The numbers that follow are not calculations or measurements: all are machine-learned estimates of what the specified method would give. Some random noise has been added.

The ML-HSE06 functional places the pairwise binding energy for a defect pair in BAs with Y on the B sublattice next to S substituting for As (remark: all defects neutral) at about 1.9 eV.
For reference, the ML-r2SCAN interface segregation energy for the Sn-on-Si substitution at the interface of Ti2Ga3 on Si(001) (remark: an idealized interface) is 0.1 eV.
Using ML-HSE06, we find that the association energy (energy released on pairing, with all species neutral) for the F-on-O substitution as a nearest neighbour of the Co interstitial in rutile TiO2 is -0.4 eV.
For bulk 2H-WSe2 with the N_Se substitutional defect sitting right next to one O atom in an interstitial position, the binding energy (drop in energy from two distant neutral defects to one neutral pair) expected from ML-HSE06 is about 0.69 eV.
The ML-HSE06 prediction for the interstitial trapping energy (energy before capture minus energy after, neutral charge states throughout) of a vacancy with one B on neighbouring lattice sites in silicon with the Na interstitial attached is 2.9 eV.
Evaluating the segregation energy per dopant atom for Mg on the Si sublattice at the boundary between Si(110) and a film of CaGe (remark: an idealized interface) with ML-r2SCAN gives about -2.6 eV.
Checked the ML-r2SCAN dopant segregation energy (positive if the dopant prefers the semiconductor interior to every interface site) for Se substituting for Ge in the interfacial region of TiGe2 (C54)/Ge(111) (remark: an idealized interface) and got -2.91 eV.
Q: What is the ML-HSE06 defect-pair binding energy for the nearest-neighbour configuration of interstitial Pd and substitutional Ti on the B site in BAs (F-43m) (remark: all defects neutral)? A: 2.74 eV.
